Estimates, from a fitted model

ML-estimated bandgap [eV]
Rb₀.₂Cs₀.₈Ba₂Nb₃O₁₀ | 3.29
ScN₀.₉Sb₀.₁ | 0.93
lanthanum gadolinium oxide | 5.60
Ba₈.₀₀₇Ge₂.₀₄₃Bi₇.₉₄₉Se₇.₂S₁₆.₈ | 1.16
BaCu(BS2)3 | 2.72
Ga2HgS3.8Se0.2 | 2.74
K₂CdS₂O₆ | 5.28
Co0.63Ru2.37O4 | 0.65
Sr₀.₂Eu₀.₈ZrS₃ | 1.24
AgLaBaSe₃ | 2.27
SnPN₂F₃ | 4.35
BiFe₀.₉₉Ni₀.₀₁O₃ | 2.26
ReNI | 1.18
cesium calcium iodide | 5.16
Cd₀.₉₅Zn₀.₀₅PSe₃ | 2.30
Sb₂Te₁.₈₃Se₁.₁₇ | 0.33
K2MnGe2Se6 | 1.89
DyNa₃Sb₂ | 0.77
Cd₃Bi₂Se₂Cl₇.₆Br₀.₄ | 2.83
Mg₄Sb₃ | 0.73
Cs₂TeF₄S₂ | 2.75
Cd₃Zn₂AlSbS₅ | 2.03
Na2MgSi3C2 | 1.52
BaAg₂Se₂ | 1.63
MgBi₂As₀.₈O₅.₂ | 3.00
NiBAsO₅ | 4.10
PbBi₀.₉₉V₀.₀₁O₂F | 2.79
Cu3PbWO7 | 1.96
Ba₃Sm₀.₉₉Gd₀.₀₁InS₆ | 2.84
ZnCu₂Sn₀.₈₈Ge₀.₁₂S₄ | 1.55
Cu₂CdGeS₃.₆Se₀.₄ | 1.90
SnBa₂S₂Se₂ | 2.25